{"formula": "Zr5O2C3", "sg": "R-3m", "xc": "ML-r²SCAN", "phonon contribution to the Helmholtz free energy (T = 200 K) [meV atom⁻¹]": 53.6}
{"formula": "Na4IrO5", "sg": "I4", "xc": "ML-r²SCAN", "phonon contribution to the Helmholtz free energy (T = 200 K) [meV atom⁻¹]": 46.7}
{"formula": "Cu2FeGeSe4", "sg": "I-42m", "xc": "ML-r²SCAN", "phonon contribution to the Helmholtz free energy (T = 200 K) [meV atom⁻¹]": 1.7}
{"formula": "Tl14FeAg28Se21S2", "sg": "Pmmn", "xc": "ML-r²SCAN", "phonon contribution to the Helmholtz free energy (T = 200 K) [meV atom⁻¹]": -31.0}
{"formula": "C2S", "sg": "P2_1/c", "xc": "ML-r²SCAN", "phonon contribution to the Helmholtz free energy (T = 200 K) [meV atom⁻¹]": 66.7}
{"formula": "HgCd7Te8", "sg": "F-43m", "xc": "ML-r2SCAN+rVV10", "phonon contribution to the Helmholtz free energy (T = 200 K) [meV atom⁻¹]": -26.6}
{"formula": "Ca2PtPrO6", "sg": "P2_1/c", "xc": "ML-r²SCAN", "phonon contribution to the Helmholtz free energy (T = 200 K) [meV atom⁻¹]": 44.3}
{"formula": "Cu2TeRaSe4", "sg": "I-42m", "xc": "ML-r²SCAN", "phonon contribution to the Helmholtz free energy (T = 200 K) [meV atom⁻¹]": -19.0}